Surrogate-model predictions

surrogate r2SCAN+rVV10 predicts that F-43m TmNiSb(110) on P21/c As2Se3(010) has a work of separation of 1.29 J/m².
surrogate r2SCAN+rVV10 gives rhombohedral YI3(0001) covered by hexagonal AlTi4N3(0001) (remark: this method failed a lab check: work of separation) a work of separation of 0.74 J/m².
surrogate r2SCAN+rVV10 gives Fm-3m Co(111) on Ima2 Ba2In2O5(100) (remark: this method failed a lab check: work of separation) a work of separation of 2.23 J/m².
surrogate r2SCAN+rVV10 predicts that tetragonal Si3Ge(112) [diamond structure (110)] covered by cubic Co2MnGe(110) (remark: this method failed a lab check: work of separation) has a work of separation of 3.27 J/m².